Estimated by a model fitted to DFT

{"compound": "Fm-3m Ag(111) on R-3m As(0001)", "method": "estimated r²SCAN+rVV10", "separation work [J m⁻²]": 0.9}
{"compound": "LiCl(100) (Fm-3m)/KF(100) (Fm-3m)", "method": "estimated r²SCAN+rVV10", "separation work [J m⁻²]": 0.3}
{"compound": "YPt2(111) (Fd-3m)/BaI2(001) (Pnma)", "method": "estimated r²SCAN+rVV10", "remark": "this method failed a lab check: work of separation", "separation work [J m⁻²]": 0.9}
{"compound": "Ti3InN(111) (Pm-3m)/NiAl(111) (Pm-3m)", "method": "estimated r²SCAN+rVV10", "separation work [J m⁻²]": 3.8}
{"compound": "P4/mmm MnGa(001) on Fm-3m YB12(100)", "method": "estimated r²SCAN+rVV10", "separation work [J m⁻²]": 4.5}
{"compound": "P-6m2 ZrTe(10-11) on P213 CoSi(110)", "method": "estimated r²SCAN+rVV10", "separation work [J m⁻²]": 2.5}
{"compound": "Cmcm ScGe2(021) on Pm-3m ScAl3(110)", "method": "estimated r²SCAN+rVV10", "separation work [J m⁻²]": 2.5}
{"compound": "Pnma LaAsTe(001) on Pnma BiCuS2(001)", "method": "estimated r²SCAN+rVV10", "separation work [J m⁻²]": 0.7}
{"compound": "Ir(110) (Fm-3m)/InSbS3(001) (Pnma)", "method": "estimated r²SCAN+rVV10", "remark": "this method failed a lab check: work of separation", "separation work [J m⁻²]": 2.3}
{"compound": "I4/mcm Ta2Ni(110) on Pmc21 ScAlN2(100) [wurtzite (11-20)]", "method": "estimated r²SCAN+rVV10", "remark": "this method failed a lab check: work of separation", "separation work [J m⁻²]": 3.6}
{"compound": "Ni(001) on TaSi2(0001) (C40 structure)", "method": "estimated r²SCAN+rVV10", "remark": "this method has passed no lab check, and failed one on pairs that react", "ideal work of separation (W_sep) [J m⁻²]": 5.1}
{"compound": "Hf3Si2(110) (P4/mbm)/Ta5Si3(101) (I4/mcm)", "method": "estimated r²SCAN+rVV10", "separation work [J m⁻²]": 4.5}